Estimated by a model fitted to DFT

## cubic SrF₂ (111) with a tetragonal Zr₂Ni (211) overlayer
surrogate r2SCAN+rVV10 results
remark: this method failed a lab check: work of separation
work of separation (WoS): 1 J m-2

## P21/m Nb2Se3(10-1) on P3121 GeO2(01-11)
surrogate r2SCAN+rVV10 results
remark: this method failed a lab check: work of separation
work of separation (WoS): 0.8 J m-2